compound  symmetry  functional  remark  result
non-crystalline MgInSi (atomic ratio Mg:In:Si = 36:21:43)  -  ML-r²SCAN+rVV10  a learned potential made the glass  average coordination number Z 8.4
orthorhombic Ca8LaY3Ga4  Pnma, orthorhombic  ML-r2SCAN  -  theoretical density 3.36 g cm⁻³